Machine-learning estimates, not calculations

{"formula": "film of cubic C(110) on CaMg2N2(0001)", "xc": "ML-estimated r2SCAN+rVV10", "work of separation [J/m2]": 1.3}
{"formula": "film of NiMnSb(100) on Cu15Si4(100)", "xc": "ML-estimated r2SCAN+rVV10", "work of separation [J/m2]": 2.9}